Learned estimates of DFT results for known or invented materials (not first-principles results).

At the ML-r2SCAN with HSE06 band edges level, a Ba interstitial in tetragonal Ba2SnO4 (space group I4/mmm, no. 139) (in the growth that favours it most) (remark: further charges may be stable) shows an energy of defect formation with the Fermi level at the gap centre of 4.08 eV.
At the ML-r2SCAN+rVV10 level, a (111)-oriented surface of triclinic C15H14FNO4 (space group P-1, no. 2) shows an ionization energy of 5.63 eV.
At the ML-r2SCAN+rVV10 with HSE06 band edges level, ZrN(100) [Fm-3m]/SeO2(100) [P42/mbc] (remark: this method failed a lab check) shows an n-type Schottky barrier height of 2.03 eV.
According to ML-r2SCAN+U and HSE06, monoclinic InZnMgF6 (space group C2/c, no. 15) has an ε∞ of 2.35.
At the ML-r²SCAN level, amorphous SnO2–In2O3–Ga2O3–HfO2 (62.7 mol% SnO2, 19 mol% In2O3, 11.8 mol% Ga2O3, 6.5 mol% HfO2) (remark: a learned potential made the glass) shows a static k value of 14.9.
According to ML-r²SCAN, the (111) surface of NiPdPtGa (space group Pmmm) has a surface energy per unit area of 1.59 J/m².
According to ML-r²SCAN, Ta3Hf on amorphous Al2O3 with 2 O/nm² between them (remark: a learned potential made the glass) has a work of separation with slabs frozen at the interface geometry of 3.00 J/m².
At the ML-r²SCAN level, triclinic K2MgPO4 (space group P1, no. 1) shows an ε∞ of 2.44.
According to ML-r2SCAN+rVV10, Pt(001) on a ZrC(110) substrate (remark: this method failed a lab check) has an ideal work of separation of 4.91 J/m².
According to ML-r2SCAN+rVV10, cubic Sr2PdTiO6 (space group Fm-3m, no. 225) has a B0 of 193 GPa.
According to ML-r2SCAN+rVV10, the RuO2(110)–monolayer WSe2 interface has an unrelaxed interfacial cleavage energy of 0.42 J/m².
According to ML-r²SCAN, Ca5Nd2HfSnO12 (space group P21) (temperature: 300) has a directionally averaged lattice thermal conductivity κl at room temperature for a monoisotopic composition (Peierls–Boltzmann equation, r2SCAN) of 2.10 W m⁻¹ K⁻¹.
At the ML-r2SCAN+U+rVV10 level, Tl2SnCl6 (space group Fm-3m) shows a conduction-band effective mass of 0.48 m₀.
At the ML-r2SCAN+rVV10 with HSE06 band edges level, Pnma Mg2SiO4(101) on Pm-3m SrTiO3(100) shows a valence band discontinuity ΔEv (positive if higher in Mg2SiO4) of -0.57 eV.
At the ML-r²SCAN level, Ti/In site exchange in hexagonal Ti14Nb4In11Te33 (space group P6/mmm, no. 191) (charge: 0) shows a defect formation energy E_form of a closely spaced antisite pair of 1.76 eV.
At the ML-LDA level, tetragonal Ra2AuScO4 (space group P4/mmm, no. 123) shows an estimated band gap of 2.13 eV.
At the ML-r²SCAN level, tetragonal ScMgCd14 (space group P4/mmm, no. 123) shows an estimated band gap of 0.00 eV.
At the ML-r²SCAN level, SiO2/HfO2 (amorphous, oxide dipole layer with V/Al = 75/25) (remark: a learned potential made the glass; this method failed a lab check; the HfO2 is largely crystalline) shows a threshold-voltage change (ΔVTH) of -0.069 V.
At the ML model of a dielectric-dependent hybrid + spin-orbit coupling level, the Sr0.5Pb0.5Hf0.25Sn0.75O3/Y0.5Bi0.5Sc0.25Lu0.75O3 heterojunction, (001) orientation, at the in-plane lattice constant of NaTaO3 (remark: this method failed a lab check) shows a conduction band discontinuity ΔEc (positive if higher in Y0.5Bi0.5Sc0.25Lu0.75O3) of 0.65 eV.
According to an ML model of a dielectric-dependent hybrid + spin-orbit coupling, the SrHfO3/LaLuO3 heterojunction, (001) orientation, at the in-plane lattice constant of PbZr0.5Sn0.5O3 (remark: this method failed a lab check) has a conduction band discontinuity ΔEc (positive if higher in LaLuO3) of 1.01 eV.
At the ML-r²SCAN level, orthorhombic KCd(OSiN)3 (space group Pnma, no. 62) shows a hole eff. mass of 2.81 m₀.
At the ML-r2SCAN+U level, a (11-26)-oriented surface of rhombohedral NaMn2AsO6 (space group R3, no. 146) shows an ionization energy of 5.73 eV.
According to ML-LDA, monoclinic Al6Ge2N (space group C2/m, no. 12) has a modulus of rigidity of 38.7 GPa.
At the ML-r²SCAN level, Sn in dilute solid solution in cubic Mo (space group Im-3m, no. 229) shows an enthalpy of dissolution of the solute from its elemental form of 0.58 eV.